Output of a DFT surrogate for real and hypothetical materials (not first-principles results).

formula  functional  remark  estimated Tauc bandgap Eg [eV]
melt-quenched amorphous Si₂₄.₇Al₆.₅B₄.₆Zr₂.₃O₄₄.₆N₁₇.₃  ML-r2SCAN with HSE06's shift  a learned potential made the glass; this method failed a lab check  4.53
melt-quenched amorphous Zr₃₁.₆La₂O₆₆.₃  ML-r2SCAN with HSE06's shift  a learned potential made the glass; this method failed a lab check  5.09
a-Al0.57Zr0.43O1.33N0.25  ML-r2SCAN with HSE06's shift  a learned potential made the glass; this method failed a lab check  4.20
melt-quenched amorphous tantalum-aluminum-selenium (13 at.% Ta, 11 at.% Al and 76 at.% Se)  ML-r2SCAN with HSE06's shift  a learned potential made the glass; this method failed a lab check  1.55
melt-quenched amorphous bismuth-antimony-tellurium (12 at.% Bi, 5 at.% Sb and 83 at.% Te)  ML-r2SCAN with HSE06's shift  a learned potential made the glass; this method failed a lab check  0.57
amorphous Sr72Ta28 oxide  ML-r2SCAN with HSE06's shift  a learned potential made the glass; this method failed a lab check  4.87
melt-quenched amorphous Si₃₅.₇Mg₆.₈O₁₆.₁N₄₁.₄  ML-r2SCAN with HSE06's shift  a learned potential made the glass; this method failed a lab check  4.84
amorphous Ti65Ta13Al11Nb11 oxide  ML-r2SCAN with HSE06's shift  a learned potential made the glass; this method failed a lab check  4.11